Neural-network predictions (not first-principles results)

- ML MoSe$_2$/NiAl (110): ML-r²SCAN+rVV10 unrelaxed work of separation 0.74 J/m²
- monolayer MoS2 on VN(100): ML-r²SCAN+rVV10 unrelaxed work of separation 0.68 J/m²